# A fitted model's guesses for known or invented materials

1. NaScSi (P2₁/m, No. 11): ML-HSE06 hybrid DFT estimated band gap including spin-orbit coupling 0.5 eV